# Neural-network predictions for materials that may not exist

Formula & Symmetry & Theory & Remark & Result \\
\hline
ordered Ga₁.₇₅Al₀.₂₅O₃ & R3̄ & ML-DFT (r2SCAN) & - & static ε_r 13 \\
Y2Yb & Pnma & ML-DFT (r2SCAN) & - & estimated VBM–CBM gap 0.0 eV \\
Ba₄Ca₂Sn₂GeTe₁₂ & P2₁/m & ML-r²SCAN+rVV10 & - & hole mass 0.7 m_e \\
amorphous La71Si17Al12 oxide & - & ML-hybrid DFT (HSE06) & a learned potential made the glass & estimated electronic band gap taking tail states into account 5.2 eV \\
Sb3La on amorphous HfO2 & - & ML-DFT (r2SCAN) & a learned potential made the glass & unrelaxed W_ad 1.4 J m⁻² \\
bilayer of FeOCl & - & ML-r²SCAN+rVV10 & this method failed a lab check & work of separation 0.22 J m⁻² \\
Sc₂₄Mn₃Al₄Rh₆ & I4̄ & ML-DFT (r2SCAN) & - & estimated VBM–CBM gap 0.0 eV \\
Fm3̄m Co₂MnSi(110) grown on C2/m CuAl(112̄) & - & ML-r²SCAN+rVV10 & this method failed a lab check & work of separation 3.5 J m⁻² \\
a-In₂₈Se₄₅S₂₇ & - & ML-r²SCAN+rVV10 & a learned potential made the glass & energy of formation ΔE_f -0.4 eV atom⁻¹ \\
amorphous Ge57Si26Te17 & - & ML-r²SCAN with HSE06's shift & a learned potential made the glass; this method failed a lab check & estimated Tauc bandgap E_g 0.6 eV \\
Ba₉Ge₄O & I4/m & ML-hybrid DFT (HSE06) & - & estimated VBM–CBM gap 0.4 eV \\
NiV on amorphous Al2O3 with 7 O/nm² between them & - & ML-DFT (r2SCAN) & a learned potential made the glass; this method failed a lab check & effective work function of the metal on the dielectric 5.0 eV \\